Neural-network predictions for materials that may not exist

When SrPt5W2 (103) (space group Immm) is calculated with ML-r2SCAN meta-GGA, the WF is 4.27 eV.
We ran ML-r2SCAN+rVV10 on the (103) surface of ScMg2Sn (space group P4/mmm) and found that its surface formation energy is 1.16 J/m2.